Surrogate-model predictions

a Co(0001) coating on SiO2(111) (α-cristobalite structure) was studied in surrogate r2SCAN+rVV10 (remark: this method failed a lab check: a work of adhesion's change between two substrates), where its W_sep equals 0.92 J/m². a cubic ZrRh3(100)/tetragonal HfO2(001) stack was studied in surrogate r2SCAN+rVV10 (remark: this method failed a lab check: work of separation), where its W_sep equals 2.23 J/m². Within surrogate r2SCAN+rVV10, a cubic TbZn(110)/rhombohedral Ni3C(01-12) stack is found to have a W_sep of 3.7 J/m². Within surrogate r2SCAN+rVV10, a cubic SrF2(110)/cubic SrTiO3(100) stack is found to have a W_sep of 1.3 J/m². Within surrogate r2SCAN+rVV10, a cubic Ti3InN(100)/cubic RbAu(110) stack (remark: this method failed a lab check: work of separation) is found to have a W_sep of 1.23 J/m². Pnnm RuSb2(101) on Fm-3m TmN(100) was studied in surrogate r2SCAN+rVV10, where its W_sep equals 1.48 J/m². a cubic CdTe(110)/orthorhombic InS(100) stack was studied in surrogate r2SCAN+rVV10, where its W_sep equals 0.19 J/m². a cubic HfN(100)/hexagonal Zr(0001) stack was studied in surrogate r2SCAN+rVV10, where its W_sep equals 3.11 J/m². Within surrogate r2SCAN+rVV10, Pm-3m YbIn(111) on P42/mnm IrO2(110) is found to have a W_sep of 3.32 J/m². Within surrogate r2SCAN+rVV10, Cmcm TiSi2(010) on Fm-3m Cu(111) is found to have a W_sep of 3.19 J/m². a cubic Al(100)/hexagonal K3As(0001) stack was studied in surrogate r2SCAN+rVV10 (remark: this method failed a lab check: work of separation), where its W_sep equals 0.52 J/m². Within surrogate r2SCAN+rVV10, a cubic Li2Se(110)/hexagonal MoTe2(0001) stack is found to have a W_sep of 0.26 J/m².